# Neural-network predictions for real and hypothetical materials (not calculations)

ML-r2SCAN meta-GGA gives Ga₄In₂Li (Fmmm) a plasma energy ħω_p of 7.10 eV. ML-r2SCAN meta-GGA predicts that Hf3Zr2Co2 (C2/m) has a plasma energy ħω_p of 2.58 eV. ML-r2SCAN meta-GGA predicts that Ir₅Al₂Nb₃Mg₂ (P3m1) has a plasma energy ħω_p of 1.97 eV. ML-r2SCAN meta-GGA predicts that CuNd₂Si (P2₁/m) has a plasma energy ħω_p of 2.26 eV. ML-r²SCAN+rVV10 gives Y₄N₃Br (Pa-3) a plasma energy ħω_p of 2.91 eV. ML-r2SCAN meta-GGA predicts that Sn₃Al₂₅Zr₉Sr₇ (R-3m) has a plasma energy ħω_p of 2.13 eV. ML-r2SCAN meta-GGA predicts that GaAu₂La₃ (P-31m) has a plasma energy ħω_p of 3.19 eV. ML-r2SCAN meta-GGA gives PdRhAg2 (Cmcm) a plasma energy ħω_p of 4.44 eV.